Estimates, from a fitted model

For each compound: ML-estimated a lattice parameter [ångströms]; ML-estimated shear modulus [GPa]; ML-estimated Debye temperature [kelvins]; ML-estimated coefficient of thermal conductivity [W/(m K)]; ML-estimated formation enthalpy [eV atom⁻¹]
hexagonal YTa6Sn6 (P6/mmm) = 5.670 79 317 6.5 -0.27
tetragonal LaFe2Se2 (I4/mmm) = 4.084 34 256 3.2 -0.98
Mn0.9Co0.1GaPt (P63/mmc) = 4.497 48 269 15 -0.55
Co0.77Mo0.23 (Fm-3m) = 5.556 110 487 15 -0.03
hexagonal Ag3As (P63/mmc) = 5.235 22 196 21 0.03
tetragonal SrSmTlO4 (I4/mmm) = 4.232 50 329 1.8 -2.59
cubic Rb2Sr0.02Ca1.98Mo3O12 (P213) = 10.33 17 272 1.7 -2.46
cubic PHo2 (Fm-3m) = 5.243 46 278 10 -1.21
hexagonal Zr0.98Ti0.02B2 (P6/mmm) = 3.191 240 933 120 -1.08
hexagonal BaISn (P63mc) = 5.312 12 153 1.0 -1.33
rhombohedral V6Ru7 (R-3m) = 3.241 90 403 17 -0.23
LaVRuN (P4/nmm) = 3.936 56 317 6.2 -0.90
hexagonal Hf5Ga2.64Sn0.36 (P63/mcm) = 8.30 67 274 6.7 -0.50
CuInSc4S8 (F-43m) = 10.50 32 343 2.5 -1.71
hexagonal CrPtP (P-62m) = 5.996 62 292 4.4 -0.54
CaZr0.31Ti0.69O3 (R3c) = 5.803 90 606 2.6 -3.50
Eu2ScTaO7 (Fd-3m) = 9.74 80 439 2.5 -3.55
RbHoTe2 (R-3m) = 4.479 18 176 1.6 -1.57
cubic SrMgZn2 (Fm-3m) = 7.03 21 259 27 -0.19
tetragonal YZn2Ge2 (I4/mmm) = 4.167 36 312 17 -0.47
tetragonal SrGdSeO (P4/nmm) = 4.113 38 255 2.9 -2.76
tetragonal NbOBr3 (P-421m) = 9.55 10 156 0.9 -1.53
cubic PdZn(CoO2)4 (Fd-3m) = 8.96 69 483 7.2 -1.31
(OH3NH3)2WI6 (R-3m) = 8.32 6.7 157 1.1 -0.56
NdCoAl5 (P4/mmm) = 4.467 69 501 40 -0.47
hexagonal NbHg2 (P6/mmm) = 4.471 51 218 16 0.05
cubic Cs2KLiF6 (Fm-3m) = 8.03 9 200 0.9 -2.54
hexagonal Tb10Al3Rh (P63/mmc) = 9.41 28 212 1.1 -0.39
trigonal CsNb6PbCl18 (P-31c) = 9.66 14 193 1.3 -1.56
hexagonal PrAgSn (P63mc) = 4.731 38 252 2.1 -0.64
tetragonal PrNCl (P4/nmm) = 5.156 39 296 2.5 -2.04
tetragonal BaTiN2 (P4/nmm) = 4.009 49 383 5.3 -1.48